# Neural-network predictions for materials that may not exist (not calculations)

[ML-RPBE] Al24 Fe12 Rb1 Zr2 (space group Fmmm), (1 0 1) surface plane: RPBE adsorption energy of N = -1.1 eV
[ML-r2SCAN+rVV10] Cl1 F1 (space group C2/c): modulus of rigidity (G) = 7 GPa
[ML-r2SCAN] Ir1 Mo3 (space group P4/nmm), (1 0 3) surface plane: surface energy = 2.9 J/m2
[ML-r2SCAN+rVV10] a-Nb0.69Ge0.23Si0.06W0.02O2.365 (remark: a learned potential made the glass): ΔE_form = -2.6 eV per atom